Output of a DFT surrogate for possibly hypothetical materials.

| compound | space group | system | method | remark | result |
|---|---|---|---|---|---|
| amorphous Se84Al16 oxynitride with 7% N | - | - | ML-r2SCAN | a learned potential made the glass | E_form -1.65 eV atom⁻¹ |
| Sr2TiAs2O9 | P63/mcm | (11-20) face | ML-r2SCAN | - | ionization potential (IP) 7.05 eV |
| manganese chromium tin oxide MnCr2SnO6 | R3 | - | ML-HSE06 | - | ion-clamped dielectric constant 4.71 |
| RbB3O5 (rubidium triborate) | P212121 | - | ML-r2SCAN and r2SCAN+rVV10 | - | ion-clamped dielectric constant 2.37 |
| SrBi2Nb2O9 | I4/mmm | (001) surface | ML-r2SCAN | - | ionization potential (IP) 5.89 eV |
| Tb2Zr6UC3N6 | C2/m | - | ML-r2SCAN, from the Fermi surface | - | average Drude plasma frequency 4.03 eV |
| Ca-La-Sn-Rh compound Ca2La2SnRh5 | Pm-3m | V_Sn (q = 0), Sn-rich | ML-r2SCAN | - | defect formation energy 3.30 eV |
| BaSrNb2Sb2O12 | P-1 | - | ML-r2SCAN | - | ΔE_f -2.59 eV atom⁻¹ |
| Si2Ni18Ge6As | P-42m | (112) surface | ML-r2SCAN | - | surface energy per unit area 1.57 J m-2 |
| crystalline Ru on amorphous HfSiO4 with 7 O/nm² between them | - | - | ML-r2SCAN | a learned potential made the glass; this method failed a lab check | effective work function (EWF) 5.90 eV |
| Ag4Sb6Au2Se17 | Pc | - | ML-r2SCAN | - | electron effective mass 0.53 m₀ |
| MoBrCl3 | C2/m | - | ML-r2SCAN | - | ΔE_f -1.03 eV atom⁻¹ |
| NaInP2Se6 | Fdd2 | (110) face, from the bulk band edges | ML-r2SCAN+rVV10 | - | ionization potential (IP) 6.17 eV |
| amorphous nickel-silicon-nitrogen-hydrogen (15 at.% Ni, 56 at.% Si, 11 at.% N and 18 at.% H, 2.000 g/cc) | - | - | ML-r2SCAN | a learned potential made the glass | low-frequency dielectric constant 12.6 |
| Y2IrGa | Pmma | neutral Ga vacancy, Ga-rich | ML-r2SCAN | - | defect formation energy 1.49 eV |
| Pt3O7 | P-3 | (0001) surface | ML-r2SCAN+rVV10 | - | WF 7.14 eV |